| Formula | Functional | Remark | Young modulus [GPa] |
|---|---|---|---|
| amorphous Si-Ba-B-O (cation ratio Si:Ba:B = 38:36:26) | ML-r2SCAN+rVV10 | a learned potential made the glass | 47 |
| Si0.51B0.49OxNy glass (N/(N+O) = 0.42) | ML-r2SCAN+rVV10 | a learned potential made the glass | 94 |
| Sb22Se36Te42 glass | ML-r2SCAN+rVV10 | a learned potential made the glass | 20 |
| Si0.58Ca0.42O1.58 glass | ML-r2SCAN+rVV10 | a learned potential made the glass | 70 |
| Si0.73Nb0.27OxNy glass (N/(N+O) = 0.16) | ML-r2SCAN+rVV10 | a learned potential made the glass | 81 |
| Se24Sn58Te18 glass | ML-r2SCAN+rVV10 | a learned potential made the glass | 30 |
| B16Co48Si20Zr16 glass | ML-DFT (r2SCAN) | a learned potential made the glass; the modulus is about 15% above a fully relaxed glass's | 179 |
| amorphous Ga33Zr31Sb20Zn16 oxide | ML-r2SCAN+rVV10 | a learned potential made the glass | 114 |